Crystal; Symmetry; Theory; Resistivity at 300 K [μΩ cm]
SrLi9Ge4; I4/mcm; ML-r²SCAN; 41.6
Y3NiAl3Si2; P-62m; ML-r²SCAN; 41.7
Sc4Mo5N9; P-6m2; ML-r²SCAN; 70
SiPdGe; P-62m; ML-r²SCAN; 29.1
KRbRh3S6; C2/m; ML-r²SCAN; 224
ThAl; C2/m; ML-r²SCAN; 55
Gd2Pt2Zn; Immm; ML-GGA-PBEsol; 35.3
MgTiTaN3; P-6m2; ML-r²SCAN; 55
Li7Ni2Te12; P-31m; ML-r²SCAN; 90
Ti4WC5; I4/m; ML-r²SCAN; 23.7
Mg2Ag4Zn; Cmmm; ML-GGA-PBEsol; 6.0
manganese; P63/mmc; ML-r²SCAN; 43.0